Within ML-DFT (r2SCAN), F₁₂Ge₂NaSb (Pbam, orthorhombic) is found to have an electronic permittivity of 2.22.